# Learned estimates of DFT results for known or invented materials (not calculations)

compound, functional, remark, static dielectric constant ε_0
amorphous As14Se30S32Te24, ML-r²SCAN, a learned potential made the glass, 14.1
amorphous B₀.₅₂Si₀.₄₈OxNy (N/(N+O) = 0.32), ML-r²SCAN, a learned potential made the glass, 4.39
amorphous Si62P38 oxide, ML-r²SCAN, a learned potential made the glass, 4.23
amorphous Si₀.₆₂Sn₀.₃₈OxNy (N/(N+O) = 0.14), ML-r²SCAN, a learned potential made the glass, 8.5
amorphous Mg₀.₈₄Nb₀.₁₃B₀.₀₃OxNy (N/(N+O) = 0.65), ML-r²SCAN, a learned potential made the glass, 13.7
amorphous In10Ge11Sb13Se66, ML-r²SCAN, a learned potential made the glass, 15.9
amorphous W66Si13Zn11Ti10 oxide, ML-r²SCAN, a learned potential made the glass, 10.0
amorphous Se79Bi21 oxide, ML-r²SCAN, a learned potential made the glass, 13.3
amorphous Ge oxynitride with 49% N, ML-r²SCAN, a learned potential made the glass, 9.7
amorphous Ge₄₈Se₂₆Te₂₆, ML-r²SCAN, a learned potential made the glass, 26.0
amorphous W45Ti22Hf21Zn12 oxide, ML-r²SCAN, a learned potential made the glass, 14.1
amorphous Hf₀.₅₁Y₀.₄₉O₁.₇₅₅, ML-r²SCAN, a learned potential made the glass, 19.3